Estimated by a model fitted to DFT

SiC in F-43m, Hf migration by the vacancy mechanism, 3C, on C's site, paired with a vacancy of C, charge +1 by surrogate r2SCAN -> migration energy 6.17 eV
monoclinic HfO2, interstitial Cr atoms [0] by estimated r2SCAN -> hopping barrier for long-range diffusion 2.63 eV